Values estimated by a neural network for materials that may not exist (not first-principles results):

Calculations on a-Si–Ta–O (19.1 at.% Si, 12.2 at.% Ta and 68.7 at.% O) with ML-r²SCAN+rVV10 (remark: a learned potential made the glass) yield a Young's modulus of 70 GPa. With ML-r²SCAN+rVV10, we obtain for amorphous In50Zn33W10Si7 oxide (remark: a learned potential made the glass) a Young's modulus of 94 GPa. With ML-r²SCAN+rVV10, we obtain for a-Ba–La–Ta–Si–O (12.8 at.% Ba, 10.9 at.% La, 10.5 at.% Ta, 3.4 at.% Si and 62.3 at.% O) (remark: a learned potential made the glass) a Young's modulus of 60 GPa. Calculations on amorphous Cu43Si43N14 oxide with ML-r²SCAN+rVV10 (remark: a learned potential made the glass) yield a Young's modulus of 60 GPa. With ML-r²SCAN+rVV10, we obtain for amorphous Ti63Al19Zr18 oxide (remark: a learned potential made the glass) a Young's modulus of 134 GPa. With ML-r²SCAN+rVV10, we obtain for amorphous Pb52Ta48 oxide (remark: a learned potential made the glass) a Young's modulus of 46.1 GPa. Calculations on amorphous C68Hf28O4 at 2.287 g/cm³ with ML-r²SCAN+rVV10 (remark: a learned potential made the glass) yield a Young's modulus of 202 GPa. Calculations on amorphous Se42K42P16 oxide with ML-r²SCAN+rVV10 (remark: a learned potential made the glass) yield a Young's modulus of 25.0 GPa. With ML-r²SCAN+rVV10, we obtain for amorphous Ta77La23 oxide (remark: a learned potential made the glass) a Young's modulus of 86 GPa. Calculations on amorphous TaBC alloy (atomic ratio Ta:B:C = 82:12:6) with ML-r²SCAN (remark: a learned potential made the glass; the modulus is about 15% above a fully relaxed glass's) yield a Young's modulus of 180 GPa. Calculations on amorphous CoNbZr alloy (atomic ratio Co:Nb:Zr = 79:11:10) with ML-r²SCAN (remark: a learned potential made the glass; the modulus is about 15% above a fully relaxed glass's) yield a Young's modulus of 145 GPa. Calculations on a-MoGe (atomic ratio Mo:Ge = 47:53) with ML-r²SCAN (remark: a learned potential made the glass; the modulus is about 15% above a fully relaxed glass's) yield a Young's modulus of 123 GPa. With ML-r²SCAN+rVV10, we obtain for a-Zn–Ge–Zr–Mg–O (18.9 at.% Zn, 17.7 at.% Ge, 2 at.% Zr, 1.6 at.% Mg and 59.8 at.% O) (remark: a learned potential made the glass) a Young's modulus of 84 GPa. Calculations on amorphous Ni84Al16 oxide with ML-r²SCAN+rVV10 (remark: a learned potential made the glass) yield a Young's modulus of 112 GPa. With ML-r²SCAN+rVV10, we obtain for a-SiSbTeSe (atomic ratio Si:Sb:Te:Se = 23:27:10:40) (remark: a learned potential made the glass) a Young's modulus of 19.2 GPa. Calculations on a-TaSiNH (atomic ratio Ta:Si:N:H = 3:47:22:28, mass density 2.658 g cm⁻³) with ML-r²SCAN+rVV10 (remark: a learned potential made the glass) yield a Young's modulus of 156 GPa.